Machine-learning estimates, not calculations

Within ML-estimated r2SCAN+rVV10, cubic RuAl (100) on top of cubic Ti₂C (100) is found to have a W_sep of 6.7 J/m^2. Within ML-estimated r2SCAN+rVV10, P63/m Nb3Te4(10-10) on F-43m BN(100) (remark: this method failed a lab check: work of separation) is found to have a W_sep of 1.7 J/m^2. Within ML-estimated r2SCAN+rVV10, cubic Cu₃Au (100) on top of cation-ordered rock-salt Li₃NbO₄ (100) (remark: this method failed a lab check: work of separation) is found to have a W_sep of 0.8 J/m^2. rhombohedral KBrO₃ (112̄0) on top of λ-NdBO₃ (100) was studied in ML-estimated r2SCAN+rVV10, where its W_sep equals 0.9 J/m^2. Pm-3m YPd3(110) on P63/mmc Be(10-10) was studied in ML-estimated r2SCAN+rVV10, where its W_sep equals 3.7 J/m^2. P63/mmc Ru(10-10) on P63/mmc Hf2S(0001) was studied in ML-estimated r2SCAN+rVV10, where its W_sep equals 5.5 J/m^2. B2 PrMg (100) on top of β-BaCu₄S₃ (010) was studied in ML-estimated r2SCAN+rVV10 (remark: this method failed a lab check: work of separation), where its W_sep equals 1.4 J/m^2. I4/mmm NbGa3(001) on I4/mcm W2B(101) was studied in ML-estimated r2SCAN+rVV10, where its W_sep equals 4 J/m^2.